EuZr4P5 (R-3m) by ML-r2SCAN → energy of formation -1.5 eV/atom
WNb2Mo2O14 (R-3) by ML-r2SCAN+rVV10 → energy of formation -2.4 eV/atom
RhPdAl2 (Fm-3m) by ML-r2SCAN → energy of formation -1.0 eV/atom
Ti10Mn3CrSe8 (I4mm) by ML-r2SCAN → energy of formation -0.9 eV/atom
TiGa12Zn3 (P4/mmm) by ML-r2SCAN → energy of formation 0.0 eV/atom
Pt3Bi2Ag2 (I213) by ML-r2SCAN → energy of formation -0.1 eV/atom
Ge2InS (R-3m) by ML-r2SCAN → energy of formation -0.2 eV/atom
W2Ba3O8 (C2/c) by ML-r2SCAN+U → energy of formation -2.7 eV/atom
Li2ZnGeSe4 (P-42m) by ML-SCAN → energy of formation -0.9 eV/atom
FeZr4N5 (I4/m) by ML-r2SCAN → energy of formation -1.6 eV/atom
Mg4PdS5 (I-4) by ML-HSE06 → energy of formation -1.2 eV/atom
RhRuGe (P213) by ML-r2SCAN → energy of formation -0.2 eV/atom
FrZr5Co2SnPb (R3m) by ML-r2SCAN → energy of formation -0.3 eV/atom
CaPdW2O9 (P21/m) by ML-vdW-DF3-opt2 → energy of formation -2.0 eV/atom
Ti9SiO20 (Pmna) by ML-r2SCAN → energy of formation -3.3 eV/atom
Ba2TeVO6 (I4/mmm) by ML-r2SCAN+U → energy of formation -2.5 eV/atom